{"formula": "Ac2FeHfO6", "sg": "#160", "xc": "ML-r2SCAN+U", "formation energy [eV/atom]": -3.39}